Surrogate-model predictions

We ran estimated hybrid DFT (HSE06) on a rhenium–tungsten defect pair (Re_{Hf}–W_{Hf}) in ferroelectric orthorhombic HfO2 and found that its pair binding energy (> 0 is attractive) for (Re_{Hf}–W_{Hf})^{2+} from Re_{Hf}^{+} + W_{Hf}^{+} is 0.07 eV.